All values below are estimates from a machine-learned model of what the named method would give, not calculations or measurements. Some random noise has been added.

For Ta₂C(011̄1) covered first with S at 13.6 atoms per nm² and then with Sr(111) (remark: this method has passed no lab check, and failed one on pairs that react), the ML-estimated r2SCAN+rVV10 relaxed adhesion energy (work per area to split the interface, minimized over which surface keeps the impurity) is about 2.3 J m⁻².
The short answer is that the ML-estimated DFT (r2SCAN) interfacial work of separation for Pt(111) on α-cristobalite-structured SiO₂(101) with Cr at an areal density of 7.3 nm^-2 where the two meet (remark: not checked against measurements) is 0.48 J m⁻².
Our ML-estimated hybrid DFT (HSE06) estimate of the binding energy (neutral pair relative to its separate neutral parts, positive if bound) for an extra F atom on the monolayer paired with O at a site normally held by Mo at nearest-neighbour distance in monolayer MoTe₂ is 0.7 eV.
ML-estimated hybrid DFT (HSE06) predicts the Eb (isolated defects minus complex) for neutral pair from neutral constituents for Ru on Ge's site next to interstitial Mn in diamond-cubic Ge (Fd-3m) to be 1.6 eV.
Property: segregation energy per atom (most stable interface position minus a position inside the semiconductor); system: the Ru interstitial at the interface between PdSn₄ (relaxed from COD 1536196) and Si(110) (remark: an idealized interface); ML-estimated DFT (r2SCAN) value: about -1.49 eV.
In the case of Sc at an interstitial site added to a vacancy decorated with four Se on adjacent substitutional sites in diamond cubic Si (Fd-3m), the trapping energy (energy released when the neutral cluster binds one more neutral interstitial) from ML-estimated hybrid DFT (HSE06) is 1.2 eV.
Based on ML-estimated r2SCAN+rVV10, the work of adhesion (energy per area to part the interface into relaxed surfaces, leaving the impurity where the energy is lower) for the Sn(100)/V-terminated V₂AlC(0001) junction incorporating 5.2 atoms/nm² of O (remark: this method has passed no lab check, and failed one on pairs that react) is estimated at 1.69 J m⁻².
This section concerns substitutional Sr on the Zn site next to an interstitial Pd atom in cubic zinc telluride, whose binding energy (positive if they attract) (between neutral defects) in ML-estimated hybrid DFT (HSE06) is about 0.4 eV.
